Output of a DFT surrogate

When the (010) surface of Li2Mg3Al3AgSe9 (Cm) is calculated with ML-r2SCAN meta-GGA, the surface energy per unit area is 0.46 J/m^2.
We ran ML-r2SCAN+rVV10 with HSE06 band edges on Fm-3m LiF(100) on P-1 HfZrO4(101) [baddeleyite (-101)], fit 2 and found that its valence band step from the substrate to the film is -3.14 eV.
We ran ML-r2SCAN+rVV10 on Be7Zn7Se10S4 (P3) and found that its r2SCAN-BTE orientationally averaged lattice thermal conductivity at 300 K in the isotopically pure limit is 15.1 W m⁻¹ K⁻¹.
We ran ML-HSE06 hybrid DFT on the In2CaAs2(10-10) surface (P6_3/mmc) (from the bulk band edges) and found that its ionisation energy is 3.12 eV.
When Sb2Te3 monolayer on a NbSe2 electrode is calculated with ML-r2SCAN+rVV10 with HSE06 band edges (remark: this method failed a lab check), the E_c − E_F at the interface is 0.55 eV.
When Pd3Mn4Cu (Pmmm) is calculated with ML-r2SCAN meta-GGA, the incompressibility is 134 GPa.
We ran ML-r2SCAN with HSE06 band edges on a sulfur self-interstitial (S_{i}) in Pb3O2(SO4) (dibasic lead sulfate) (Cmcm) (remark: further charges may be stable) and found that its (+/0) CTL above the VBM is 2.33 eV.
When the Al2HgSi3As4(10-1) surface (C2) (from the bulk band edges) is calculated with ML-HSE06 hybrid DFT, the ionisation energy is 5.49 eV.
When the a-SiO2/a-HfO2 interface with Dy–Gd oxide interlayer (cation ratio 50:50) is calculated with ML-r2SCAN meta-GGA (remark: a learned potential made the glass; this method failed a lab check; the HfO2 is largely crystalline), the shift in threshold voltage is -0.416 V.
When ZnIn2Se4 (zinc indium selenide) (R3m) is calculated with ML-HSE06 hybrid DFT, the predicted energy gap is 0.39 eV.
When Pm-3m HfRu(111) on P2/c ScTaO4(010) is calculated with ML-r2SCAN+rVV10 (remark: this method failed a lab check), the interfacial work of separation is 1.99 J/m^2.
We ran ML-r2SCAN meta-GGA on Sc9Se3S2N4 (P6_3/mmc) and found that its shear modulus is 95 GPa.